Estimates for ideal, clean interfaces

[estimated r²SCAN+rVV10] Fddd TiSi2(010) on R-3m GaGeTe(0001) (remark: this method failed a lab check: work of separation): interfacial work of separation = 0.47 J/m2
[estimated r²SCAN+rVV10] Fm-3m Ac(111) on Pm-3n W(100): interfacial work of separation = 3.39 J/m2
[estimated r²SCAN+rVV10] Pa-3 CuS2(100)/P4/nmm ThOTe(001) (remark: this method failed a lab check: work of separation): interfacial work of separation = 0.55 J/m2
[estimated r²SCAN+rVV10] AgMg(110)–B-terminated MoB2(0001) interface (remark: this method has passed no lab check, and failed one on pairs that react): interfacial work of separation = 2.53 J/m2
[estimated r²SCAN+rVV10] Im-3m Ta(100)/Fd-3m C(100) (remark: this method failed a lab check: work of separation): interfacial work of separation = 6.14 J/m2
[estimated r²SCAN+rVV10] Pnma SrNbO3(100)/Fddd Sc2Se3(001) (remark: this method failed a lab check: work of separation): interfacial work of separation = 1.68 J/m2
[estimated r²SCAN+rVV10] Pmn21 Cu2ZnSiS4(110)/C2/m As2Te3(100): interfacial work of separation = 0.29 J/m2
[estimated r²SCAN+rVV10] P63/mmc Ti2GaN(0001) on P3121 BeF2(10-10) (remark: this method failed a lab check: work of separation): interfacial work of separation = 1.51 J/m2
[estimated r²SCAN+rVV10] Pm-3m Fe4N(111) on P63/mmc BaNiO3(10-10) (remark: this method failed a lab check: work of separation): interfacial work of separation = 1.55 J/m2
[estimated r²SCAN+rVV10] P6/mmm YB2(10-10)/Pbcn Mo2C(010): interfacial work of separation = 5.44 J/m2
[estimated r²SCAN+rVV10] I4/mmm Pt2Si(112) on R-3m RbDyO2(10-11) (remark: this method failed a lab check: work of separation): interfacial work of separation = 1.16 J/m2
[estimated r²SCAN+rVV10] P4/mbm Hf3Ge2(100)/I4/mcm Ba3SiO5(001) (remark: this method failed a lab check: work of separation): interfacial work of separation = 1.76 J/m2
[estimated r²SCAN+rVV10] P63/mmc CrSb(0001)/P63/mmc InSe(0001) (remark: this method failed a lab check: work of separation): interfacial work of separation = 1.67 J/m2
[estimated r²SCAN+rVV10] F-43m ZnSe(110)/I-4 ZnAl2Te4(100): interfacial work of separation = 0.18 J/m2
[estimated r²SCAN+rVV10] Co(0001)–WO3(−101) interface (remark: this method failed a lab check: a work of adhesion's change between two substrates): interfacial work of separation = 1.04 J/m2
[estimated r²SCAN+rVV10] F-43m TiNiSn(110)/P4/nmm NdOCl(001): interfacial work of separation = 0.62 J/m2
[estimated r²SCAN+rVV10] Im-3m Fe(100)/R-3m Y2C(10-14): interfacial work of separation = 2.46 J/m2
[estimated r²SCAN+rVV10] Cmcm NbB(010)/Pmc21 AlInN2(010) [wurtzite (10-10)] (remark: this method failed a lab check: work of separation): interfacial work of separation = 3.23 J/m2
[estimated r²SCAN+rVV10] P21/c Pt5Se4(001)/Fd-3m SrPd2(111): interfacial work of separation = 1.8 J/m2
[estimated r²SCAN+rVV10] Pnma Pt2Ge3(201)/Fm-3m ZrC(100): interfacial work of separation = 2.22 J/m2
[estimated r²SCAN+rVV10] I4/mmm Sr4P2O(001)/Pnma BaI2(100): interfacial work of separation = 0.3 J/m2
[estimated r²SCAN+rVV10] Pm-3m YPt3(111)/R-3c GaF3(0001) (remark: this method failed a lab check: work of separation): interfacial work of separation = 2.68 J/m2
[estimated r²SCAN+rVV10] Ag(001) on ReO3(110) (rhenium trioxide structure) (remark: this method has passed no lab check, and failed one on pairs that react): interfacial work of separation = 0.77 J/m2
[estimated r²SCAN+rVV10] Pmn21 AgCd2GaS4(110)/P-3m1 HfS2(0001): interfacial work of separation = 0.23 J/m2
[estimated r²SCAN+rVV10] Pnma BaCeO3(010)/I4/mmm Ba3In2O6(001): interfacial work of separation = 2.04 J/m2
[estimated r²SCAN+rVV10] Pbcn FeAl3Si2(110)/P63/mmc NbSe2(0001): interfacial work of separation = 1.11 J/m2
[estimated r²SCAN+rVV10] F-43m BeSe(100)/Pmc21 ScAlN2(010) [wurtzite (10-10)]: interfacial work of separation = 2.57 J/m2
[estimated r²SCAN+rVV10] I4/mmm In(001) on Pm-3m BaNbO3(100): interfacial work of separation = 1 J/m2
[estimated r²SCAN+rVV10] R-3m B(10-11) on Cmcm SnSe(010): interfacial work of separation = 1.69 J/m2
[estimated r²SCAN+rVV10] P63/mmc AlTi4N3(0001)/Pm-3m YbIn(100): interfacial work of separation = 3.37 J/m2
[estimated r²SCAN+rVV10] I41/amd Mo2N(101)/Pm-3m VTc(110): interfacial work of separation = 5.43 J/m2
[estimated r²SCAN+rVV10] I-42d CuInSe2(101)/F-43m TiPtGe(110): interfacial work of separation = 1.8 J/m2